# Estimates from a network trained on simulations for possibly hypothetical materials (not simulated directly)

[ML-r2SCAN+rVV10 with HSE06 band edges] ordered Hg0.5Cd0.5Te (P3m1, #156), lithium dopant on a mercury site, in the growth that favours it most (remark: further charges may be stable): defect formation energy E^f for a mid-gap Fermi level = 0.3 eV